Machine-learning estimates for known or invented materials (not first-principles results)

Q: What does ML-r2SCAN+rVV10 give for 2L-Ta2MoS6 (remark: this method failed a lab check)?
A: The work of separation W_sep is 0.368 J m-2.

Task: estimate the ML-r2SCAN+rVV10 result for bilayer NaNbCl6 (remark: this method failed a lab check).
Answer: work of separation W_sep 0.219 J m-2

Task: estimate the ML-r2SCAN+rVV10 result for 2L-HfTeSe (remark: this method failed a lab check).
Answer: work of separation W_sep 0.287 J m-2

Task: estimate the ML-r2SCAN+rVV10 result for 2L-NiAl2S4 (remark: this method failed a lab check).
Answer: work of separation W_sep 0.273 J m-2

Task: estimate the ML-r2SCAN+rVV10 result for 2L-Ti2PTe2 (remark: this method failed a lab check).
Answer: work of separation W_sep 0.371 J m-2

Q: What does ML-r2SCAN+rVV10 give for 2L-LuPS4 (remark: this method failed a lab check)?
A: The work of separation W_sep is 0.228 J m-2.

Q: What does ML-r2SCAN+rVV10 give for 2L-NbSe2I2 (remark: this method failed a lab check)?
A: The work of separation W_sep is 0.232 J m-2.

Task: estimate the ML-r2SCAN+rVV10 result for bilayer RuNiSe4 (remark: this method failed a lab check).
Answer: work of separation W_sep 0.533 J m-2

Task: estimate the ML-r2SCAN+rVV10 result for 2L-CaB2N2Br10 (remark: this method failed a lab check).
Answer: work of separation W_sep 0.199 J m-2

Task: estimate the ML-r2SCAN+rVV10 result for 2L-LaI2 (remark: this method failed a lab check).
Answer: work of separation W_sep 0.211 J m-2

Task: estimate the ML-r2SCAN+rVV10 result for 2L-InTlS3 (remark: this method failed a lab check).
Answer: work of separation W_sep 0.328 J m-2

Q: What does ML-r2SCAN+rVV10 give for 2L-FeTe3 (remark: this method failed a lab check)?
A: The work of separation W_sep is 0.406 J m-2.

Task: estimate the ML-r2SCAN+rVV10 result for 2L-CrPSe4 (remark: this method failed a lab check).
Answer: work of separation W_sep 0.266 J m-2

Q: What does ML-r2SCAN+rVV10 give for bilayer ZrSSe (remark: this method failed a lab check)?
A: The work of separation W_sep is 0.279 J m-2.

Task: estimate the ML-r2SCAN+rVV10 result for 2L-CoCaTe4 (remark: this method failed a lab check).
Answer: work of separation W_sep 0.462 J m-2

Task: estimate the ML-r2SCAN+rVV10 result for 2L-TiTaS4 (remark: this method failed a lab check).
Answer: work of separation W_sep 0.339 J m-2

Q: What does ML-r2SCAN+rVV10 give for bilayer GePd2Te3 (remark: this method failed a lab check)?
A: The work of separation W_sep is 0.542 J m-2.

Task: estimate the ML-r2SCAN+rVV10 result for 2L-TaCl4 (remark: this method failed a lab check).
Answer: work of separation W_sep 0.208 J m-2

Task: estimate the ML-r2SCAN+rVV10 result for 2L-Ca2CuO2Br2 (remark: this method failed a lab check).
Answer: work of separation W_sep 0.274 J m-2

Q: What does ML-r2SCAN+rVV10 give for 2L-CrAg2Se4 (remark: this method failed a lab check)?
A: The work of separation W_sep is 0.347 J m-2.

Task: estimate the ML-r2SCAN+rVV10 result for 2L-PdAsS (remark: this method failed a lab check).
Answer: work of separation W_sep 0.458 J m-2

Task: estimate the ML-r2SCAN+rVV10 result for 2L-MgBr2 (remark: this method failed a lab check).
Answer: work of separation W_sep 0.175 J m-2

Task: estimate the ML-r2SCAN+rVV10 result for 2L-LaBr2 (remark: this method failed a lab check).
Answer: work of separation W_sep 0.201 J m-2

Q: What does ML-r2SCAN+rVV10 give for 2L-Ta2NiS6 (remark: this method failed a lab check)?
A: The work of separation W_sep is 0.328 J m-2.

Q: What does ML-r2SCAN+rVV10 give for 2L-Pd2ClTe2 (remark: this method failed a lab check)?
A: The work of separation W_sep is 0.508 J m-2.

Q: What does ML-r2SCAN+rVV10 give for 2L-FeBr2 (remark: this method failed a lab check)?
A: The work of separation W_sep is 0.214 J m-2.

Q: What does ML-r2SCAN+rVV10 give for 2L-VMn2Te3 (remark: this method failed a lab check)?
A: The work of separation W_sep is 0.325 J m-2.

Q: What does ML-r2SCAN+rVV10 give for 2L-BiNiTe2 (remark: this method failed a lab check)?
A: The work of separation W_sep is 0.470 J m-2.

Task: estimate the ML-r2SCAN+rVV10 result for bilayer TaF4 (remark: this method failed a lab check).
Answer: work of separation W_sep 0.444 J m-2

Task: estimate the ML-r2SCAN+rVV10 result for 2L-Pb5S2Br6 (remark: this method failed a lab check).
Answer: work of separation W_sep 0.256 J m-2

Task: estimate the ML-r2SCAN+rVV10 result for 2L-ZrGeTe4 (remark: this method failed a lab check).
Answer: work of separation W_sep 0.347 J m-2

Q: What does ML-r2SCAN+rVV10 give for 2L-Nb3Sb8 (remark: this method failed a lab check)?
A: The work of separation W_sep is 0.423 J m-2.